P-3m1 MgCl2(0001) on Fm-3m BaS(100) by ML-r²SCAN+rVV10 (remark: this method failed a lab check) => work of separation 0.22 J/m²
MgPd (110)/Sr2Ge (001) interface by ML-r²SCAN+rVV10 (remark: this method failed a lab check) => work of separation 1.37 J/m²
Ti2AlN (0001)/CaMg2As2 (0001) interface by ML-r²SCAN+rVV10 (remark: this method failed a lab check) => work of separation 1.82 J/m²
P63/mmc Be(0001) on I4/mmm Ca4As2O(001) by ML-r²SCAN+rVV10 (remark: this method failed a lab check) => work of separation 1.07 J/m²
C2/c CaAl4O7(110) on Pm-3n Nb3Ge(100) by ML-r²SCAN+rVV10 (remark: this method failed a lab check) => work of separation 2.47 J/m²
R-3m KLaTe2(0001) on P-3m1 MgO2H2(0001) by ML-r²SCAN+rVV10 (remark: this method failed a lab check) => work of separation 0.39 J/m²
Xe (111)/Er (0001) interface by ML-r²SCAN+rVV10 (remark: this method failed a lab check) => work of separation 0.33 J/m²
tetragonal GeO2 (101)/SrTiN2 (001) interface by ML-r²SCAN+rVV10 (remark: this method failed a lab check) => work of separation 0.92 J/m²
LaYO3 (001)/AuSn4 (010) interface by ML-r²SCAN+rVV10 (remark: this method failed a lab check) => work of separation 0.92 J/m²
BaAg2 (121)/BaZrO3 (100) interface by ML-r²SCAN+rVV10 (remark: this method failed a lab check) => work of separation 1.17 J/m²
R-3m CdCl2(0001) on I4/mmm Ba4Sb2O(001) by ML-r²SCAN+rVV10 (remark: this method failed a lab check) => work of separation 0.29 J/m²
Pna21 ZnSiN2(100) on Pnma SrIn2O4(001) by ML-r²SCAN+rVV10 (remark: this method failed a lab check) => work of separation 2.25 J/m²
Ti2O (0001)/Ru (0001) interface by ML-r²SCAN+rVV10 (remark: this method failed a lab check) => work of separation 5.73 J/m²
CaMg2Sb2 (0001)/BaSe3 (100) interface by ML-r²SCAN+rVV10 (remark: this method failed a lab check) => work of separation 0.69 J/m²
BeO (10-10)/Ba5Sb4 (100) interface, fit 2 by ML-r²SCAN+rVV10 (remark: this method failed a lab check) => work of separation 0.65 J/m²
Mg2GeO4 (111)/Sb (0001) interface by ML-r²SCAN+rVV10 (remark: this method failed a lab check) => work of separation 0.99 J/m²
P63/mmc NiAs(10-10) on Fm-3m CaS(100), fit 2 by ML-r²SCAN+rVV10 (remark: this method failed a lab check) => work of separation 0.40 J/m²
Cmce P(010) on Ima2 Ca2Al2O5(110), fit 2 by ML-r²SCAN+rVV10 (remark: this method failed a lab check) => work of separation 0.50 J/m²
Cmcm Fe3Al2Si4(021) on P63/mmc Ru(10-11), fit 4 by ML-r²SCAN+rVV10 (remark: this method failed a lab check) => work of separation 4.87 J/m²
C2/c MgGeO3(110) on I41/a BaMoO4(001), fit 2 by ML-r²SCAN+rVV10 (remark: this method failed a lab check) => work of separation 0.87 J/m²
P-3m1 Ti2O(0001) on P63/mmc WSe2(0001) by ML-r²SCAN+rVV10 (remark: this method failed a lab check) => work of separation 1.65 J/m²
cubic CdSe (110)/PtGeSe (010) interface by ML-r²SCAN+rVV10 (remark: this method failed a lab check) => work of separation 0.61 J/m²
ScB12 (111)/BaAu2O4 (112) interface by ML-r²SCAN+rVV10 (remark: this method failed a lab check) => work of separation 4.70 J/m²
Al (111)/TaNi2 (112) interface by ML-r²SCAN+rVV10 (remark: this method failed a lab check) => work of separation 4.27 J/m²
Zn (0001)/Rb2PbCl6 (110) interface by ML-r²SCAN+rVV10 (remark: this method failed a lab check) => work of separation 0.76 J/m²
Cs2PtC2 (10-10)/SiC (110) (F-43m) interface by ML-r²SCAN+rVV10 (remark: this method failed a lab check) => work of separation 0.48 J/m²
RbTbSe2 (10-11)/SnF3 (100) interface by ML-r²SCAN+rVV10 (remark: this method failed a lab check) => work of separation 0.68 J/m²
cubic C (110)/GaAs (110) interface by ML-r²SCAN+rVV10 (remark: this method failed a lab check) => work of separation 2.75 J/m²
CsPbF3 (100)/TiP2S6 (100) interface by ML-r²SCAN+rVV10 (remark: this method failed a lab check) => work of separation 0.22 J/m²
LiF (100)/Cu2SiSe3 (010) interface by ML-r²SCAN+rVV10 (remark: this method failed a lab check) => work of separation 0.28 J/m²
LuMg (100)/Zr5Te4 (110) interface by ML-r²SCAN+rVV10 (remark: this method failed a lab check) => work of separation 1.64 J/m²
Ibam V6Si5(010) on Cmcm ZrSi2(021) by ML-r²SCAN+rVV10 (remark: this method failed a lab check) => work of separation 3.19 J/m²